# Learned estimates of DFT results (not first-principles results)

Formula	Symmetry	Method	Result
ScNb₄Te₄	I4/m, No. 87	ML-r2SCAN+rVV10	ΔEf -0.64 eV atom⁻¹
NaMgBN₂	I4̄m2, No. 119	ML-HSE06	estimated band-gap energy 3.49 eV